Estimates, from a fitted model

# ML-estimated electron affinity [eV]; ML-estimated highest phonon frequency [cm⁻¹]
Na₃Ga₃As₁₈Al₁₄ | 3.7 400